# Values estimated by a neural network for possibly hypothetical materials (not calculations)

Calculations on the PaIr₃(110) (Pm3̄m)/LiO(101̄0) (P6₃/mmc) interface with ML-r2SCAN+rVV10 with HSE06 band edges (remark: this method failed a lab check) yield an Ec − EF at the interface of 2.12 eV.
Calculations on the Cu₃Au(110) (Pm3̄m)/GeTe(100) (Fm3̄m) interface with ML-r2SCAN+rVV10 with HSE06 band edges (remark: this method failed a lab check) yield an Ec − EF at the interface of 0.32 eV.
With ML-r2SCAN+rVV10 with HSE06 band edges, we obtain for the TaB₂(101̄1) (P6/mmm)/Hg₃S₂Cl₂(100) (I2₁3) interface (remark: this method failed a lab check) an Ec − EF at the interface of 0.63 eV.
With ML-r2SCAN+rVV10 with HSE06 band edges, we obtain for the Ir(111) (Fm3̄m)/Ba₃MgNb₂O₉(011̄1) (P3̄m1) interface (remark: this method failed a lab check) an Ec − EF at the interface of 1.28 eV.
Calculations on the PtIn₂(110) (Fm3̄m)/SnSb₂Te₄(0001) (R3̄m) interface with ML-r2SCAN+rVV10 with HSE06 band edges (remark: this method failed a lab check) yield an Ec − EF at the interface of -0.11 eV.
With ML-r2SCAN+rVV10 with HSE06 band edges, we obtain for the Zr₅Si₃(0001) (P6₃/mcm)/TaVO₅(100) (Pnma) interface (remark: this method failed a lab check) an Ec − EF at the interface of 0.03 eV.
Calculations on the ScNi₂(100) (Fd3̄m)/SbI₃(0001) (R3̄) interface with ML-r2SCAN+rVV10 with HSE06 band edges (remark: this method failed a lab check) yield an Ec − EF at the interface of 0.56 eV.
Calculations on the Ni₃Sn₄(100) (C2/m)/Ge₂Sb₂Te₅(0001) (P3̄m1) interface with ML-r2SCAN+rVV10 with HSE06 band edges (remark: this method failed a lab check) yield an Ec − EF at the interface of 0.12 eV.
Calculations on the Nb₃Te(110) (Pm3̄n)/NaN₃(011̄2) (R3̄m) interface with ML-r2SCAN+rVV10 with HSE06 band edges (remark: this method failed a lab check) yield an Ec − EF at the interface of 1.70 eV.
With ML-r2SCAN+rVV10 with HSE06 band edges, we obtain for the TaN(100) (Fm3̄m)/ZrO₂(110) (P2₁/c) interface (remark: this method failed a lab check) an Ec − EF at the interface of 0.85 eV.
With ML-r2SCAN+rVV10 with HSE06 band edges, we obtain for the Sr(0001) (P6₃/mmc)/Ca₂Ga₂O₅(010) (Ima2) interface (remark: this method failed a lab check) an Ec − EF at the interface of 0.33 eV.
Calculations on the Zr₂Ni(211) (I4/mcm)/TiO₂(110) (P4₂/mnm) interface with ML-r2SCAN+rVV10 with HSE06 band edges (remark: this method failed a lab check) yield an Ec − EF at the interface of 0.33 eV.
Calculations on the TaN(101̄0) (P6̄2m)/ScAlO₃(100) (Pnma) interface with ML-r2SCAN+rVV10 with HSE06 band edges (remark: this method failed a lab check) yield an Ec − EF at the interface of 2.18 eV.
With ML-r2SCAN+rVV10 with HSE06 band edges, we obtain for the ScNi₂(110) (Fd3̄m)/TlInSe₂(110) (I4/mcm) interface (remark: this method failed a lab check) an Ec − EF at the interface of -0.04 eV.
With ML-r2SCAN+rVV10 with HSE06 band edges, we obtain for Fm-3m Ag(100) on Pnma YScO3(100) (remark: this method failed a lab check) an Ec − EF at the interface of 2.91 eV.
With ML-r2SCAN+rVV10 with HSE06 band edges, we obtain for the Y₃Ge₄(001) (Cmcm)/BN(110) (F4̄3m) interface (remark: this method failed a lab check) an Ec − EF at the interface of 2.42 eV.